Surrogate-model predictions

Within ML-HSE06, an As atom occupying a N site next to Hf replacing a Ga atom in wurtzite GaN is found to have a binding energy evaluated at the conduction band's bottom of -0.17 eV. Within ML-predicted r2SCAN, interstitial Co in charge state +1 in monoclinic HfO2 is found to have a migration barrier of 2.99 eV. Within ML-HSE06, Hf in interstitial configuration carrying total charge +2 in 4H-SiC is found to have an activation energy for migration of 2.51 eV. Substitutional Ga on the La site directly beside Cl substituting for O in hexagonal La2O3 in P-3m1 was studied in ML-estimated HSE06, where its binding energy of the complex formed via Cl_O(+1) + Ga_La(-2) → Cl_O–Ga_La(-1) equals 1.18 eV. Within estimated HSE06, I on O's site next to interstitial H in bixbyite In2O3 in Ia-3 is found to have a pair binding energy at total charge +4 of -0.8 eV. Within ML-predicted r2SCAN, interstitially diffusing Ru [+3] in Si2N2O in Cmc21 (orthorhombic) is found to have an energy barrier for diffusion (excluding formation) of 0.95 eV. Ag substituting for Ti paired with a Nb atom occupying a Ti site in anatase TiO2 was studied in surrogate HSE06 (remark: shallow levels aren't counted), where its +2/+1 thermodynamic level (from VBM) equals 0.67 eV. The Cd_Al-Li_Al complex in theta-Al2O3 was studied in surrogate HSE06 (remark: shallow levels aren't counted), where its thermodynamic -2/-3 level above the valence band equals 2.45 eV. Within ML-predicted HSE06, La on Zr's site next to Mn on Zr's site in Hf0.5Zr0.5O2 in hafnia's polar orthorhombic form, with Hf and Zr in alternate (001) planes is found to have a defect-pair binding energy for La_Zr(-1) + Mn_Zr(+1) → La_Zr–Mn_Zr(0) of 0.43 eV. A nearest-neighbor pair of a lutetium atom occupying a silicon site and a boron atom occupying a silicon site in beta-Si3N4 in P63/m was studied in ML-predicted HSE06, where its binding energy of the pair in charge state -1 equals 0.9 eV. Nb on Si's site next to interstitial Si in silicon was studied in ML-predicted HSE06, where its binding energy for all-neutral constituents equals 1.42 eV. A complex of K at a Ge site and a P_Si substitution in zinc-blende SiGe in F-43m (an ordered alloy) was studied in surrogate HSE06 (remark: shallow levels aren't counted), where its (+1/0) level measured from the valence band maximum equals 0.15 eV.